A fitted model's guesses for possibly hypothetical materials

amorphous Ba0.58Y0.34Al0.08O1.21
functional: ML-r2SCAN meta-GGA
remark: a learned potential made the glass
static dielectric constant: 16.8

KAuUSe3 in Cmcm
functional: ML-HSE06 hybrid DFT
predicted band gap: 1.84 eV